Rough figures, taken from calculations and perturbed at random

crystal  space group  system  functional  remark  result
α-quartz SiO2  P3221  one B atom in place of a host Si atom as a nearest neighbour of a single Ge atom replacing Si  approximate HSE06  -  binding energy with pair and constituents neutral 0.35 eV
HfO2  P21/c  Ti migration by the vacancy mechanism, monoclinic, on Hf's site, paired with a vacancy of Hf, charge -4  approximate HSE06  -  migration barrier (along [0 0 1]) 2.7 eV
α-Al2O3  -  Ge_Al-Ge_Al complex  approximate HSE06  some electrons of Ge_Al–Ge_Al(-4) may be the host's own; some electrons of Ge_Al(-3) may be the host's own  reaction energy gain for Ge_Al(-3) + Ge_Al(-1) → Ge_Al–Ge_Al(-4) -0.38 eV